Surrogate-model predictions

According to ML-estimated HSE06, the C-on-Ga substitution paired with an interstitial Ga atom at nearest-neighbour distance in wurtzite GaN (space group P63mc) (remark: shallow levels aren't counted) has a (+4/+2) level measured from the valence band maximum of 0.95 eV.
According to ML-HSE06, the 1NN complex of C at an interstitial site with Ag at a site normally held by Ga in β-Ga2O3 (remark: shallow levels aren't counted) has a ε(-1/-2) − E_V of 4.14 eV.
According to estimated HSE06, a complex of Si in place of one N atom and a vacant Al site in wurtzite AlN (space group P63mc) (remark: shallow levels aren't counted) has a +2/+1 level relative to the VBM of 2.44 eV.
According to surrogate HSE06, a single Ni interstitial as a nearest neighbour of one Sn atom in place of a host Zn atom in zincite (ZnO) (remark: shallow levels aren't counted) has a +3/+2 ionization level above the VBM of 1.07 eV.
At the ML-predicted HSE06 level, a vacancy of C next to interstitial F in 4H-SiC (space group P63mc) (remark: shallow levels aren't counted) shows a ε(+2/+1) above the valence band maximum of 0.5 eV.
At the ML-estimated HSE06 level, S on Si's site next to interstitial Co in c-Si (remark: shallow levels aren't counted) shows a thermodynamic charge transition level (+1/0) from the valence band of 1.01 eV.
According to ML-predicted HSE06, a complex of an empty Zr lattice site and Si substituting for O at nearest-neighbour separation in monoclinic ZrO2 (space group P21/c) (remark: shallow levels aren't counted) has a thermodynamic charge transition level (-2/-4) from the valence band of 4.14 eV.
According to ML-HSE06, nitrogen at an oxygen site paired with interstitial copper in quartz (SiO2) (space group P3221) (remark: shallow levels aren't counted) has a +1/0 thermodynamic level (from VBM) of 3.06 eV.